At the ML-r2SCAN+rVV10 level, BL Sb3S4 (remark: this method failed a lab check) shows a separation work of 0.333 J/m².
According to ML-r2SCAN meta-GGA, the a-SiO2/a-HfO2 heterostructure with a ternary oxide interlayer of 50 cation% Be and 50 cation% Ti (remark: a learned potential made the glass; this method failed a lab check; the HfO2 is largely crystalline) has a Vth change of 0.030 V.
According to ML-DD-RSH-CAM, a Fe_As center in potassium hexafluoroarsenate (KAsF6) (#166) (remark: further charges may be stable) has an acceptor ionization energy (0/-1) of 6.23 eV.
At the ML-r2SCAN+rVV10 level, bilayer Lu2CCl2 (remark: this method failed a lab check) shows a separation work of 0.236 J/m².
At the ML-r2SCAN meta-GGA level, Y4Mo3As2N4 (I41/amd) shows a shear modulus μ of 79 GPa.
According to ML-r2SCAN+rVV10, Mg(0001) on Mo2C(101) (ζ-Fe2N structure) (remark: this method failed a lab check) has a work of interfacial separation per unit area of 2.60 J/m².
According to ML-r2SCAN+rVV10, melt-quenched amorphous Ga16Ag14Se70 (at.%) (remark: a learned potential made the glass) has a mass density of 5.21 g/cm3.
According to an ML model of the study of adsorption in HSE06+D4 (starting from r2SCAN's structures), the CaZn5In6Au9(112) surface (#123) has a ΔE_ads of H (HSE06-D4) of -0.09 eV.